Surrogate-model predictions

Formula & Method & Remark & Work of separation [J/m²] \\
\hline
P-6m2 WC(10-11) on P63/mmc V2AlC(0001) & ML-r2SCAN+rVV10 & - & 5.15 \\
cubic YB$_{12}$(100) deposited on orthorhombic Ni$_{2}$Ge(100) & ML-r2SCAN+rVV10 & - & 3.33 \\
monoclinic Pt$_{3}$Si(11$\bar{1}$) deposited on tetragonal Hf$_{3}$Ge$_{2}$(110) & ML-r2SCAN+rVV10 & - & 4.65 \\
Fm-3m Co(110) on Cmcm BaPdS2(110) & ML-r2SCAN+rVV10 & this method failed a lab check: work of separation & 1.61 \\